Estimated by a model fitted to DFT

- tetragonal CuAl₂ (211) grown on chalcopyrite AgGaTe₂ (110): ML-estimated r2SCAN+rVV10 (remark: this method failed a lab check: work of separation) work of separation W_sep 1.05 J m⁻²
- P4/nmm ZrS(001) on Fm-3m BaF2(111): ML-estimated r2SCAN+rVV10 (remark: this method failed a lab check: work of separation) work of separation W_sep 0.78 J m⁻²
- P63/mmc Ru(10-10) on Fm-3m Co2FeAl(111): ML-estimated r2SCAN+rVV10 work of separation W_sep 4.82 J m⁻²
- cubic V₃Sn (100) grown on α-Ti₂Se (100): ML-estimated r2SCAN+rVV10 work of separation W_sep 3.08 J m⁻²
- antifluorite-type Na₂O (111)/Mg (0001) interface: ML-estimated r2SCAN+rVV10 (remark: this method failed a lab check: a work of adhesion's change between two substrates) work of separation W_sep 0.28 J m⁻²
- monoclinic BaBiO₃ (111) grown on tetragonal MgH₂ (110): ML-estimated r2SCAN+rVV10 work of separation W_sep 2.15 J m⁻²
- MAX-phase Ti₂GaN (0001) grown on hexagonal LaBr₃ (101̄0): ML-estimated r2SCAN+rVV10 (remark: this method failed a lab check: work of separation) work of separation W_sep 0.91 J m⁻²
- cubic LaZn (110) grown on tetragonal ZnGeP₂ (100): ML-estimated r2SCAN+rVV10 (remark: this method failed a lab check: work of separation) work of separation W_sep 2.31 J m⁻²
- orthorhombic Pt₃Ge₂ (001) grown on rhombohedral Cs₂O (0001): ML-estimated r2SCAN+rVV10 (remark: this method failed a lab check: work of separation) work of separation W_sep 0.53 J m⁻²
- orthorhombic YGe₃ (010) grown on double perovskite Ca₃WO₆ (101̄): ML-estimated r2SCAN+rVV10 (remark: this method failed a lab check: work of separation) work of separation W_sep 1.75 J m⁻²
- tetragonal HfH₂ (101) grown on WC-type ZrTe (101̄0): ML-estimated r2SCAN+rVV10 work of separation W_sep 0.98 J m⁻²
- β′-NbRu (111) grown on orthorhombic CsCuO (110): ML-estimated r2SCAN+rVV10 (remark: this method failed a lab check: work of separation) work of separation W_sep 0.64 J m⁻²
- tetragonal TiGa₃ (101) grown on trigonal SnS₂ (0001): ML-estimated r2SCAN+rVV10 (remark: this method failed a lab check: work of separation) work of separation W_sep 1.7 J m⁻²
- β′-TaRu (101) grown on orthorhombic GaO₂H (100): ML-estimated r2SCAN+rVV10 (remark: this method failed a lab check: work of separation) work of separation W_sep 2.46 J m⁻²
- rock-salt MgO (100) grown on cubic CsCl (100): ML-estimated r2SCAN+rVV10 work of separation W_sep 0.31 J m⁻²
- hexagonal Cr₂AlC (0001) grown on cubic Co₂MnSi (110): ML-estimated r2SCAN+rVV10 work of separation W_sep 5.15 J m⁻²
- fcc Ag (100) grown on hexagonal LaSeF (101̄0): ML-estimated r2SCAN+rVV10 (remark: this method failed a lab check: work of separation) work of separation W_sep 0.44 J m⁻²
- β-CdUO₄ (010) grown on wurtz-stannite AgCd₂GaS₄ (100): ML-estimated r2SCAN+rVV10 work of separation W_sep 0.72 J m⁻²
- ζ-Fe2N-type V₂C (111)/Ag (111) interface: ML-estimated r2SCAN+rVV10 (remark: this method has passed no lab check, and failed one on pairs that react) work of separation W_sep 2.39 J m⁻²
- Pm-3m RuAl(100) on I-42d CdSnP2(110): ML-estimated r2SCAN+rVV10 (remark: this method failed a lab check: work of separation) work of separation W_sep 4.23 J m⁻²
- L21 Co₂FeAl (100) grown on half-Heusler YPtSb (100): ML-estimated r2SCAN+rVV10 (remark: this method failed a lab check: work of separation) work of separation W_sep 2.52 J m⁻²
- tetragonal NbAs (101) grown on tetragonal CuAlSe₂ (101): ML-estimated r2SCAN+rVV10 (remark: this method failed a lab check: work of separation) work of separation W_sep 1.69 J m⁻²
- I4/mmm NbGa3(101) on Cmcm TaB(111): ML-estimated r2SCAN+rVV10 work of separation W_sep 3.81 J m⁻²
- Cmcm Y3Ge4(001) on Pnnm Pd2B(101): ML-estimated r2SCAN+rVV10 work of separation W_sep 2.56 J m⁻²
- fluorite-type PrH₂ (111) grown on tetragonal ZrH₂ (101): ML-estimated r2SCAN+rVV10 work of separation W_sep 1.41 J m⁻²
- γ′-Cu₃Al (100) grown on cubic V₃Si (110): ML-estimated r2SCAN+rVV10 work of separation W_sep 3.86 J m⁻²
- hexagonal Sm (0001) grown on AlB2-type ThNi₂ (0001): ML-estimated r2SCAN+rVV10 work of separation W_sep 3.28 J m⁻²
- cubic YPd₃ (100) grown on hexagonal Al₅C₃N (0001): ML-estimated r2SCAN+rVV10 (remark: this method failed a lab check: work of separation) work of separation W_sep 2.31 J m⁻²
- P4/mmm MnPt(101) on Pm-3m BaMoO3(100): ML-estimated r2SCAN+rVV10 work of separation W_sep 2.16 J m⁻²
- anti-ThCr2Si2-type Gd₂BiO₂ (001) grown on hexagonal Ta₄AlC₃ (0001): ML-estimated r2SCAN+rVV10 work of separation W_sep 3.14 J m⁻²
- hexagonal Cr₂AlC (0001) grown on bcc Na (100): ML-estimated r2SCAN+rVV10 work of separation W_sep 1.26 J m⁻²
- MAX-phase Zr₂InN (0001) grown on trigonal Tm₂O₂S (0001): ML-estimated r2SCAN+rVV10 (remark: this method failed a lab check: work of separation) work of separation W_sep 2.75 J m⁻²